Formula & Space group & Functional & Result \\
\hline
tetragonal Na$_3$Li$_3$NiCl$_8$ (sodium lithium nickel chloride) & I$\bar{4}$ & ML-r2SCAN+U shifted to the HSE06 gap & refractive index at long wavelengths 1.61 \\
orthorhombic RhNiZn$_2$Al$_4$Zr$_5$S$_2$ & Pmc2$_1$ & ML-r2SCAN & resistivity times mean free path 29.3 ×10⁻¹⁶ Ω m² \\